Machine-learning estimates, not calculations

formula  symmetry  case  theory  remark  result
beta-silicon nitride  -  Si-site La complexed with the O interstitial  ML-estimated DFT-HSE06  shallow levels aren't counted  (+/0) CTL above the VBM 0.67 eV
α-gallium nitride  -  Ga-site Sc complexed with the N self-interstitial  estimated DFT-HSE06  shallow levels aren't counted  (0/-) CTL above the VBM 2.44 eV
2H-WS2  P63/mmc  Mg on W's site next to N on S's site  surrogate DFT-HSE06  shallow levels aren't counted  (2-/3-) CTL above the VBM 1.22 eV
α-Al2O3  R-3c  Be on Al's site next to Li on Al's site  ML-estimated DFT-HSE06  shallow levels aren't counted  (2-/3-) CTL above the VBM 2.56 eV
monoclinic gallium oxide  -  O-site N complexed with Ga-site Ni  ML-predicted DFT-HSE06  shallow levels aren't counted  (-/2-) CTL above the VBM 3.12 eV
HfZrO4  Pc  Cd on Zr's site next to W on Zr's site, an ordered alloy  surrogate DFT-HSE06  shallow levels aren't counted  (0/-) CTL above the VBM 3.52 eV
quartz (silica)  P3221  Si-site Al complexed with the H interstitial  ML-estimated DFT-HSE06  shallow levels aren't counted  (0/2-) CTL above the VBM 6.41 eV
monoclinic HfO2  P21/c  Ni on Hf's site next to interstitial Na  ML-estimated DFT-HSE06  shallow levels aren't counted  (0/-) CTL above the VBM 1.44 eV
c-silicon  -  In substitutional complexed with the vanadium interstitial  ML-predicted DFT-HSE06  shallow levels aren't counted  (+/0) CTL above the VBM 0.85 eV
argutite (germanium dioxide)  -  Cr interstitial complexed with the F interstitial  estimated DFT-HSE06  shallow levels aren't counted  (2+/+) CTL above the VBM 1.7 eV
disilicon dinitride oxide  Cmc21  Si-site Sn complexed with the O vacancy  estimated DFT-HSE06  shallow levels aren't counted  (-/2-) CTL above the VBM 4.83 eV
rhombohedral lanthanum aluminate  R-3c  Al-site Be complexed with La-site C  surrogate DFT-HSE06  shallow levels aren't counted  (4+/2+) CTL above the VBM 0.12 eV
monoclinic zirconia  -  O-site Se complexed with Zr-site W  ML-estimated DFT-HSE06  shallow levels aren't counted  (4+/2+) CTL above the VBM 1.2 eV
zinc-blende GaP  F-43m  Nb on Ga's site next to interstitial vanadium (V, which isn't a vacancy)  ML-DFT-HSE06  shallow levels aren't counted  (0/-) CTL above the VBM 1.95 eV
zircon-type hafnium silicate  -  Hf-site Fe complexed with Hf-site Lu  ML-estimated DFT-HSE06  shallow levels aren't counted  (2-/3-) CTL above the VBM 4.64 eV
c-indium oxide  -  O-site F complexed with In-site Li  ML-predicted DFT-HSE06  shallow levels aren't counted  (0/-) CTL above the VBM 0.92 eV